Machine-learning estimates, not calculations

Q: What does ML-DFT-HSE06 give for a Cl_O-Cr_i pair in beta-gallium sesquioxide (space group C2/m, No. 12)?
A: The binding energy Eb (positive if bound) for Cl_O[+1] + Cr_i[+1] → (Cl_O–Cr_i)[+2] is -0.51 eV.

Q: What does surrogate DFT-HSE06 give for a Ta_Al-Zr_Al pair in sapphire (aluminum(III) oxide) (remark: shallow levels aren't counted)?
A: The acceptor ionization energy (0/−1) is 6.86 eV.

Task: estimate the ML-predicted DFT-HSE06 result for Ag on Hf's site next to C on O's site in monoclinic HfO2 (space group P21/c) (remark: shallow levels aren't counted).
Answer: E(+4/+3) - E_VBM 1.25 eV

Q: What does surrogate DFT-HSE06 give for a Na_Mo-Ti_Mo pair in molybdenite (moly disulfide) (space group P63/mmc, No. 194)?
A: The binding energy Eb (positive if bound) for Na_Mo[−1] + Ti_Mo[0] → (Na_Mo–Ti_Mo)[−1] is 0.87 eV.

Q: What does surrogate DFT-HSE06 give for Sn on Al's site next to interstitial Na in wurtzite AlN (space group P63mc) (remark: shallow levels aren't counted)?
A: The acceptor ionization energy (0/−1) is 5.42 eV.

Q: What does ML-estimated DFT-HSE06 give for a Ca_In-Y_In pair in cubic diindium trioxide?
A: The binding energy Eb (positive if bound) for Ca_In[0] + Y_In[0] → (Ca_In–Y_In)[0] is 0.09 eV.

Task: estimate the ML-predicted DFT-r2SCAN result for O-vacancy-assisted migration of O-site As in anatase titanium(IV) oxide (q=-1).
Answer: migration barrier 2.84 eV

Q: What does estimated DFT-HSE06 give for a P_N-Re_Ga pair in wurtzite gallium mononitride (remark: shallow levels aren't counted)?
A: The E(+2/+1) - E_VBM is 1.59 eV.

Q: What does ML-DFT-HSE06 give for O migration by the vacancy mechanism in SiC (space group F-43m) (3C, on C's site, paired with a vacancy of C, charge -2)?
A: The migration barrier is 4.22 eV.

Q: What does estimated DFT-r2SCAN give for interstitial Ta (Ta_i) diffusion in ordered ferroelectric Hf0.5Zr0.5O2 (q=+2)?
A: The migration barrier is 2.32 eV.

Task: estimate the estimated DFT-HSE06 result for a Sc_Ga-N_i pair in zinc blende gallium monoarsenide (remark: shallow levels aren't counted).
Answer: acceptor ionization energy (0/−1) 0.64 eV

Q: What does ML-estimated DFT-HSE06 give for a Ca_Ge-Ti_Ge pair in α-quartz germanium(IV) oxide (space group P3121, No. 152)?
A: The binding energy Eb (positive if bound) for Ca_Ge[−2] + Ti_Ge[0] → (Ca_Ge–Ti_Ge)[−2] is 0.17 eV.

Task: estimate the ML-DFT-HSE06 result for a Si_Ge-Fe_i pair in diamond-cubic germanium (space group Fd-3m, No. 227).
Answer: binding energy Eb (positive if bound) for Si_Ge[0] + Fe_i[+1] → (Si_Ge–Fe_i)[+1] 0.07 eV

Q: What does surrogate DFT-HSE06 give for a C_O-K_i pair in baddeleyite (zirconium(IV) oxide)?
A: The binding energy Eb (positive if bound) for EF at midgap is -0.24 eV.

Task: estimate the surrogate DFT-HSE06 result for Cl on O's site next to interstitial Si in HfSiO4 (space group I41/amd) (remark: shallow levels aren't counted).
Answer: E_CBM - E(−1/−3) 0.47 eV

Q: What does ML-DFT-r2SCAN give for interstitial H (H_i) diffusion in rhombohedral lanthanum aluminium oxide (q=-1)?
A: The migration barrier is 0.97 eV.